Rough figures, taken from calculations and perturbed at random.

Note that the approximate r²SCAN diffusion activation energy Q for diffusion of the Mo_Ni-V_Ni complex in fcc nickel (Fm-3m) is 2.0 eV.
System: diffusion of the Ga_Ti-V_Ti complex in hcp titanium (P6_3/mmc); functional: approximate r²SCAN; diffusion activation energy Q: 2.85 eV.
Modelling diffusion of the Cu_Mo-V_Mo complex in bcc molybdenum (Im-3m) with approximate r²SCAN, one finds that the diffusion activation energy Q is 4.23 eV.
With approximate r²SCAN, the diffusion activation energy Q for Ag migration by the vacancy mechanism in Co (P63/mmc, hcp, on Co's site, paired with a vacancy of Co) is 2.75 eV.
